Estimates, from a fitted model

For each compound: ML-estimated band gap [electronvolts]; ML-estimated shear modulus μ [GPa]; ML-estimated thermal conductivity κ [W/(m K)]; ML-estimated highest phonon frequency [meV]; ML-estimated bulk modulus [GPa]
BiAsI₃Cl₃: 2.33 7.1 0.43 36 12.5
MnIn2Pb0.92Bi0.08S5: 1.41 24.8 1.0 41 48.4
Si2MnP2O2: 2.31 40.1 6.1 100 79
Cs2TaCuSe4: 2.35 8.1 0.76 36 16.8
Cu₀.₇₅Ag₀.₀₈Na₀.₁₂InTe₂: 0.95 16.2 1.5 25 35.3
NaFeSnSe₄: 1.10 9.4 1.3 33 21.5
Cs₃CuTeO₉: 2.16 10.8 1.3 110 27.1
Na₅GaSe₄: 2.80 11.5 1.3 33 26.4
SmSb₀.₃₃Te₁.₆₇: 0.43 29.0 6.4 20 59
Ba₃La₃(Rb₃O₇)₂: 3.55 25.8 1.4 70 56
Ag₀.₉₇Na₀.₀₃NdO₂ (P6₃/mmc): 3.48 28.3 3.3 72 99
LiB3(BrO2)2: 6.15 16.5 2.6 210 25.7
Cu0.5Ag0.5P15: 1.36 20.2 3.9 71 28.5
Se₀.₂₅I₀.₇₅ (Cmce): 1.40 5.4 0.76 28 8.7
AlIn2AgSe4: 1.67 16.5 0.70 46 45.3
KMnBr₃: 4.30 8.1 0.8 26 17.3
Tl₀.₈In₀.₈₆Sn₀.₁₄Se₂: 1.75 13.1 0.45 29 24.4
Sm₃O₄: 4.67 58 2.9 62 142
In₂S₁.₂Se₁.₈: 1.89 14.3 1.5 41 30.4
Ca₃CrO₆: 1.83 33.1 3.6 100 81
SrNd2Te4: 1.44 21.0 1.1 19 41.0
Na₂Zn(SnSe₃)₂: 2.14 10.0 0.9 34 21.4
Sn₃P₃Ir: 0.68 59 4.7 44 103
FeTe₀.₈₃Se₀.₁₇: 0.49 20.1 2.4 32 35.0
Li₄EuO₃: 2.48 56 5.0 62 78
ZrHg₄Se₂I₂Br₆: 2.37 8.3 0.30 34 17.3
Lu₀.₉₉₈₅Ce₀.₀₀₁₅BO₃: 7.06 73 10 160 168
RbBiTe₂ (R3̄m): 0.61 15.6 0.70 15 27.9
Ca₉La₂Sn₄Te₁₇: 1.02 20.5 0.64 23 35.7
Na2CdSiS4: 3.31 13.5 1.3 68 36.2
O₃Ni₃P₄: 1.15 66 8 84 133
NaYTe2: 2.29 19.5 2.0 21 30.9